Estimated by a model fitted to DFT

At the ML-estimated r2SCAN+rVV10 level, R-3c LaCuO3(01-12) on P-43m Cu3TaSe4(110) (remark: this method failed a lab check: work of separation) shows a work of separation W$_{sep}$ of 1 J/m^2. According to ML-estimated r2SCAN+rVV10, cubic MgO(100)/monoclinic Lu$_{2}$SiO$_{5}$(20-1) has a work of separation W$_{sep}$ of 1 J/m^2.